Neural-network predictions for real and hypothetical materials (not simulated directly).

Sm15Mn2Ru4 (P3m1) by ML-r2SCAN (remark: without LO-TO splitting) => highest zone-center phonon 177 cm⁻¹
interface between crystalline Zr3Hf and a-Al2O3, interfacial oxygen 4.5 nm⁻² by ML-r2SCAN (remark: a learned potential made the glass; this method failed a lab check) => effective work function 3.58 eV